Estimated by a model fitted to DFT

compound	system	theory	remark	transition level above valence band (+4/+2) [eV]
monoclinic HfO2	1NN complex of the I_O substitutional defect with one K atom in an interstitial position	ML-predicted HSE06	shallow levels aren't counted	0.95